Surrogate-model predictions

[estimated r2SCAN+rVV10] orthorhombic YSi(010) on top of orthorhombic ZrGeTe4(010) (remark: this method failed a lab check: work of separation): W_sep = 1.21 J m⁻²
[estimated r2SCAN+rVV10] R-3 CaSnO3(01-12) on Pnnm InS(101): W_sep = 1.01 J m⁻²
[estimated r2SCAN+rVV10] Fm-3m Au(110) on Pm-3m LaPb3(100): W_sep = 2.24 J m⁻²
[estimated r2SCAN+rVV10] cubic ZnTe(111)A on top of hexagonal MoSe2(0001): W_sep = 0.26 J m⁻²